Properties predicted by machine learning (not calculations).

Calculations on AgAl2 (P4/nmm, tetragonal) with ML-r²SCAN yield a highest plasma frequency of 8.69 eV.
Calculations on Bi2NiO6Si (P2_1/c, monoclinic) with ML-r²SCAN+U shifted to the HSE06 gap yield a birefringence at long wavelengths of 0.046.
With ML-r²SCAN, we obtain for In2MgN4Si (P2_1/m, monoclinic) a predicted least direct gap of 1.60 eV.
With ML-r²SCAN+U, we obtain for CrO(SO4) (Cc) a universal anisotropy index of 1.63.
Calculations on FeNZnZr2 (P4/mmm, tetragonal) with ML-r²SCAN yield a wavelength (dip in reflectance) of 592 nm.
Calculations on AlCaRh2 (P6_3/mmc, hexagonal) with ML-r²SCAN yield a daylight through a 10 nm film of 27.6 %.
Calculations on Al2CoGaS6 (C2/c, monoclinic) with ML-r²SCAN yield a hole density of states mass of 3.00 m_e.
With ML-r²SCAN+U, we obtain for O4WY (P2_1/c, monoclinic) a vibrational free energy (100 K) of 63.3 meV/atom.
Calculations on ClCsK (R3m, rhombohedral) with ML-r²SCAN yield a sunlight absorbed by an opaque piece of 64.1 %.
Calculations on Ga4In2Se3SrTe4 (Pnnm, orthorhombic) with ML-r²SCAN+rVV10 and r²SCAN yield an electron polaron mass of 0.286 m_e.
Calculations on Ba4Cr3O10 (Cmce, orthorhombic) with ML-r²SCAN yield a magnetisation of 0.003 T.
With ML-r²SCAN, we obtain for La4IrZn3 (P4/mmm) a sunlight absorbed by an opaque piece of 39.1 %.